compound; space group; case; theory; remark; result
bilayer MgBr2; -; -; ML-r2SCAN+rVV10; this method failed a lab check; work of separation 0.175 J/m^2
Tl(0001)/HfS2 monolayer; -; -; ML-r2SCAN+rVV10; -; Wad (unrelaxed) 0.56 J/m^2
YBO2Se; No. 36; Zr atom occupying an Y lattice site (ZrY), in the growth environment that most promotes this defect; ML-r2SCAN with HSE06 band edges; further charges may be stable; formation energy for EF in the middle of the band gap 0.87 eV
orthorhombic ZrSi2(010)/tetragonal Ba2CaWO6(112); -; -; ML-r2SCAN+rVV10 with HSE06 band edges; this method failed a lab check; barrier height ΦBn 0.38 eV